Estimates, from a fitted model

ML-estimated Debye temperature [K]
RbMo2Se4 (rubidium molybdenum selenide) is 178
EuCr0.01H4S2N0.99O8 is 345
CuMn2O2P2Sr2 is 314
RbPt2O2 (rubidium platinum oxide) is 188
ScPd2Ge (scandium palladium germanide) is 264
SmCo2Ge20 (samarium cobalt germanide) is 321
SrAlC is 383
Mg-Ir compound MgIr3 is 305
Ca2LiCoO2 is 427
Sr2CuTe0.26W0.74O6 is 374
Au2Ge2Ta is 205
Ca-V-Cr compound CaV12Cr4 is 401
NbCoC2 (niobium cobalt carbide) is 654
Li0.88Nb3O2.12N1.88 is 447
CaMg2S3 (calcium magnesium sulfide) [Cmcm, no. 63] is 472
Be-Nb-Mo-Rh compound Be24NbMo2Rh3 is 728